Properties predicted by machine learning for possibly hypothetical materials:

We ran ML-DFT-r2SCAN on monoclinic Tl₂PaSnSe₄ (P2/m, monoclinic) and found that its formation enthalpy is -0.91 eV per atom. We ran ML-DFT-r2SCAN on cubic Y₈FePd₇Bi₈ (F4̄3m, cubic) and found that its formation enthalpy is -0.89 eV per atom. When CaMg15B144N16 (R3m) is calculated with ML-DFT-r2SCAN, the formation enthalpy is -0.38 eV per atom. When tetragonal Ga₂BiSb (I4̄2d, tetragonal) is calculated with ML-r2SCAN+rVV10, the formation enthalpy is -0.08 eV per atom.